These calculated values have been blurred a little, so none is exact.

Entry for Be_Ga-Zn_Ga in wurtzite GaN (P6_3mc): approximate HSE06 hybrid DFT metastable E_c − ε(1−/0) = about 3.1 eV.
The approximate HSE06 hybrid DFT functional places the highest solute-jump saddle-point energy E_sp for vacancy-mediated Sn diffusion on the Mg sublattice in rock-salt MgO (net charge 0) at 2.88 eV.
At the approximate r2SCAN meta-GGA level, the binding energy ((Sb_Ge-Sb_Ge)^{••} from Sb_Ge^{•} + Sb_Ge^{•}, positive = bound) for Sb on Ge's site next to Sb on Ge's site in rutile GeO2 (P42/mnm) is -0.66 eV.
In the approximate r2SCAN meta-GGA description of Al- or Ga-site B at the AlAs-on-GaAs(001) interface (0.78 x 10^14 cm^-2), the band offset shift (AlAs − GaAs) is 0.0 eV.
For the ε(2−/1−) − E_v for C on N's site next to C on N's site in BN (F-43m), the approximate PBE0 value is about 2.6 eV.
The approximate HSE06 hybrid DFT result for the valence-band offset (GaAs minus Ge) of the GaAs/Ge(110) interface is about -0.51 eV.
For H_i-H_i in rutile SnO2 (P4_2/mnm), approximate PBE0 gives the binding energy ((H_i-H_i)^{••} from H_i^{•} + H_i^{•}, positive = bound) as 0.17 eV.
